Cu3Au(111) on LiAlO2(100) (γ-LiAlO2 structure) by ML-r²SCAN+rVV10 with HSE06 band edges => n-type barrier height 2.71 eV
MoN(10$\bar{1}$1)–NiAl(110) interface by ML-r²SCAN+rVV10 (remark: this method failed a lab check) => work of separation 3.02 J m⁻²
GaO$_3$Sc (P3$_2$, No. 145), temperature: 300 by ML-r²SCAN => isotopically pure average lattice thermal conductivity at room temperature (r2SCAN, BTE) 7.3 W/m-K
ScNb on top of amorphous ZrO$_2$ by ML-r²SCAN (remark: a learned potential made the glass) => work of separation with slabs frozen at the interface geometry 4.52 J m⁻²
amorphous SiO2/HfO2 with an oxide layer of 75% Sn and 25% V by ML-r²SCAN (remark: a learned potential made the glass; this method failed a lab check; the HfO2 is largely crystalline) => threshold voltage shift -0.080 V
W(110) on BiOCl(001) (matlockite structure) by ML-r²SCAN+rVV10 with HSE06 band edges => n-type barrier height -0.11 eV
Ti4Ni3P6Ir3 (Fm-3m) by ML-r²SCAN, quasi-harmonic to first order => mean linear thermal expansion coefficient at room temperature from r2SCAN 9.3 10⁻⁶/K
BHo$_2$ (I4/mcm, No. 140) by ML-r²SCAN => bulk modulus K 67 GPa